# Surrogate-model predictions for materials that may not exist (not simulated directly)

formula	symmetry	system	functional	remark	result
ZrO2(001) (tetragonal zirconia type) covered by Bi(0001)	-	-	ML-r2SCAN+rVV10 with HSE06 band edges	-	n-type barrier height 1.3 eV
SrF2(110) [Fm-3m]/Pr2O3(0001) [P-3m1] stack	-	-	ML-r2SCAN+rVV10	this method failed a lab check	separation work 0.8 J/m^2
amorphous Ti47Zr47La6 oxide	-	-	ML-r2SCAN	a learned potential made the glass	static k value 26
Al3Ga2Cu5O10	C2/m	-	ML-r2SCAN+U and HSE06	-	εs 9
β-Ga2O3(001)–Hf2Si interface	-	-	ML-r2SCAN with HSE06 band edges	this method failed a lab check	n-type barrier height -0.1 eV
Al2Mn (102)	Fddd	-	ML-r2SCAN	-	E_surf 1.5 J/m^2
Zr3Ca2O8	C2/m	-	ML-r2SCAN	-	εs 17
HfGaCoS5	P-1	P-for-Ga substitution (P_Ga)	ML-r2SCAN with HSE06 band edges	further charges may be stable	(-/0) charge transition level above the VBM 1.5 eV
strontium sulfate	Pnma	Cl-for-O substitution (Cl_O), at the allowed chemical potentials that minimize its formation energy	ML-r2SCAN with HSE06 band edges	further charges may be stable	defect formation enthalpy with the Fermi energy at midgap 2.2 eV
Mg3RaO4	P-62c	-	ML-r2SCAN	-	mh* 2.4 mₑ
TiLa2O5	Fmm2	-	ML-r2SCAN+rVV10	-	K0 133 GPa
Al0.6875Ga0.3125As0.5Sb0.5–Cd0.9375Mg0.0625S0.9375Te0.0625 heterointerface, (001) orientation, at the in-plane lattice constant of InP	-	-	ML-HSE06 with spin–orbit coupling	this method failed a lab check	valence-band offset (Al0.6875Ga0.3125As0.5Sb0.5 minus Cd0.9375Mg0.0625S0.9375Te0.0625) 1.3 eV
C4H2O3Cl2	P-1	-	ML-HSE06	-	predicted electronic band gap 4.6 eV
MoSi2(110)/single-layer MoSSe (Se side down) junction	-	-	ML-r2SCAN+rVV10 with HSE06 band edges	this method failed a lab check	n-type barrier height 0.7 eV
BaZrO3/PbHfO3 on K0.5Ag0.5TaO3(001)	-	-	an ML model of a dielectric-dependent hybrid with spin–orbit coupling	this method failed a lab check	valence-band offset (BaZrO3 minus PbHfO3) -1.0 eV
sodium antimony disulfide	R-3m	interstitial Sb diffusion, ion charge: 2, path: the easiest	ML-HSE06 on a learned potential's paths	-	diffusion barrier 0.5 eV
RuGa2(010) [Fddd] on a CaSe(100) [Fm-3m] substrate	-	-	ML-r2SCAN+rVV10 with HSE06 band edges	-	valence-band offset (RuGa2 minus CaSe) 2.0 eV
Rh2Pt21Cu13Zr4 (20-1)	P2/m	-	ML-RPBE	-	adsorption energy of atomic sulfur at the GGA-RPBE level -1.5 eV
ZrHf2InRb4SbO12 (01-11)	P3m1	from the bulk band edges	ML-HSE06	-	IP 5.6 eV
amorphous B28Co20N52	-	-	ML-r2SCAN	a learned potential made the glass; the modulus is about 15% above a fully relaxed glass's	Young's modulus E 130 GPa
palladium	-	single zinc impurity atom	ML-r2SCAN	-	solution energy relative to the elemental solute -1.5 eV
FeCo(110) [Pm-3m]/Si2N2O(110) [Cmc21] contact, lattice match 2	-	-	ML-r2SCAN+rVV10 with HSE06 band edges	this method failed a lab check	n-type barrier height 3.9 eV
amorphous W41Zr33Ta26 oxide	-	-	ML-r2SCAN+rVV10	a learned potential made the glass	density (d) 6.0 g/cc
B-terminated aluminium diboride-type HfB2(0001) covered by Cd(0001)	-	-	ML-r2SCAN+rVV10	this method failed a lab check	ideal work of separation (W_sep) 2.2 J/m^2